Estimates, from a fitted model

Columns: ML-estimated formation enthalpy [eV per atom]; ML-estimated thermal conductivity [W m⁻¹ K⁻¹]; ML-estimated highest phonon frequency [cm⁻¹]; ML-estimated bulk modulus [gigapascals]; ML-estimated temperature of fusion [K]
SrBr2(H2O)2 = -1.5 1.2 2601 25.7 641
Rb6Hf3MnB2F26 = -3.5 1.1 886 37.8 874
LaIr13 = -0.10 34 219 297 2528
Br2O5 = 0.03 2.2 895 17.1 378
Na3Sb3As2Cl6O11 = -1.5 1.9 898 26.9 817
Sn0.97Si0.03O2 = -2.0 57 816 213 2045
Zn3In3Ga3Sb6As2 = -0.21 3.4 237 55 944
MnNi12 = -0.06 76 295 185 1643